Estimates, from a fitted model

For each compound: ML-estimated linear thermal expansion coefficient [10⁻⁶/K]; ML-estimated melting point [K]; ML-estimated rigidity modulus [GPa]
BaCsBr3: 38.5, 1000, 9
GeTeO4: 11.7, 1100, 27
ZnIn2O4: 7.5, 2100, 62
Y2.97Ba0.03GaO6: 10.3, 2300, 67
Mo0.57V0.43: 7.1, 2200, 90
CaBa2SeO6: 11.8, 1900, 71
Ag0.99Au0.01: 19.1, 1200, 30
Sn0.94Ge0.06Te: 18.8, 980, 21